crystal & symmetry & method & static k value \\
\hline
FrCo$_{4}$Ni$_{2}$SbO$_{12}$ & #1 & ML-r²SCAN+U and HSE06 & 8.8 \\